Surrogate-model predictions

formula	functional	remark	work of separation per unit area [J/m^2]
MoSi₂(101) with an Y₂BiO₂(103) overlayer	surrogate r²SCAN+rVV10	-	1.55
CrGeTe₃(0001) with a HfTe₂(0001) overlayer	surrogate r²SCAN+rVV10	this method failed a lab check: work of separation	0.34
Fm-3m TbAs(100) on P-6m2 NbN(10-12)	surrogate r²SCAN+rVV10	-	2.65
CdZnTe₂(001) [zincblende (100)] with a fcc Co(111) overlayer	surrogate r²SCAN+rVV10	this method failed a lab check: work of separation	1.31
P3121 IrGe4(10-11) on P63/mmc RhTe(10-10)	surrogate r²SCAN+rVV10	-	1.27
RbCaF₃(100) with a GeAsSe(001) overlayer	surrogate r²SCAN+rVV10	-	0.27
PtSi(100) with a Pb(111) overlayer	surrogate r²SCAN+rVV10	-	1.91
C2/m Al2O3(100) on Pm-3m RbGeI3(110)	surrogate r²SCAN+rVV10	-	0.21
NiB(111) with a HoRh(100) overlayer	surrogate r²SCAN+rVV10	-	3.94
P63/mmc AuSn(0001) on Pnma Ni2Ge(001)	surrogate r²SCAN+rVV10	-	2.84
RuP₂(010) with a LaPb₃(110) overlayer	surrogate r²SCAN+rVV10	this method failed a lab check: work of separation	1.88
Pm-3m YPd3(110) on Pnma MoO3(100)	surrogate r²SCAN+rVV10	this method failed a lab check: work of separation	2.36
R-3m CsICl2(10-11) on Fm-3m CaTe(100)	surrogate r²SCAN+rVV10	-	0.72
W₅Si₃(110) with an YAg(100) overlayer	surrogate r²SCAN+rVV10	-	3.37
Fm-3m ThN(111) on P63/mcm Ti5Si3(0001)	surrogate r²SCAN+rVV10	-	2.99
TiSe(10-10) with a Cu₃Au(100) overlayer	surrogate r²SCAN+rVV10	-	1.72